Surrogate-model predictions

crystal, functional, remark, work of interfacial separation [J m-2]
Tc (10-11)/Bi2O2Se (112) stack, ML-predicted r2SCAN+rVV10, this method failed a lab check: work of separation, 2.46
Nb (110)/Ta2B (001) stack, ML-predicted r2SCAN+rVV10, -, 5.01